# Predictions of a model fitted to DFT for possibly hypothetical materials (not calculations)

Calculations on MgHf3N4 (Pm-3m) with ML-GGA-PBEsol yield an energy of formation of -1.77 eV/atom. Calculations on Be2Hf5NdPt (Pmma) with ML-r²SCAN yield an energy of formation of -0.33 eV/atom.